Estimated by a model fitted to DFT

Compound, Symmetry, Case, Method, Migration barrier [eV]
rhombohedral LaAlO₃, -, "platinum hopping between interstitial positions, charge state +1", ML-HSE06, 1.91
anatase TiO₂, -, "diffusion of the Ta_Ti-V_Ti complex, charge state -3", ML-predicted HSE06, 2.87
HfSiO4, I41/amd, "Pd migration by the interstitial mechanism, zircon-type, charge +1", ML-HSE06, 0.46
InP, F-43m, "Mo migration by the interstitial mechanism, zinc-blende, charge 0", estimated r2SCAN, 1.05
CdTe, F-43m, "Sn migration by the interstitial mechanism, zinc-blende, charge +4", ML-r2SCAN, 1.25
fcc Ir, -, diffusion of the Sb_Ir-V_Ir complex, estimated r2SCAN, 2.44
ordered ferroelectric HfZrO₄, -, "tantalum hopping between interstitial positions, charge state +2", surrogate r2SCAN, 2.27
fcc Al, -, diffusion of the Te_Al-V_Al complex, ML-predicted r2SCAN, 0.93
GaP, F-43m, "N migration by the vacancy mechanism, zinc-blende, on P's site, paired with a vacancy of P, charge -1", ML-predicted HSE06, 2.73
diamond-cubic Si, -, "lanthanum hopping between interstitial positions, charge state +1", ML-HSE06, 1.54
α-quartz SiO₂, -, "diffusion of the S_O-V_O complex, charge state -2", estimated r2SCAN, 4.97
hexagonal BN, -, "copper hopping between interstitial positions, charge state +2", ML-estimated r2SCAN, 0.29